Predictions of a model fitted to DFT for possibly hypothetical materials (not simulated directly):

Crystal & Space group & System & Method & Remark & Result \\
\hline
TeSe & P1 & F on Se's site & ML-r2SCAN+rVV10 with HSE06 band edges & further charges may be stable & E(+1/0) - E_VBM 0.49 eV \\
FeB4/ZnO(0001) interface & - & - & ML-r2SCAN with HSE06 band edges & this method failed a lab check & n-type barrier height -0.60 eV \\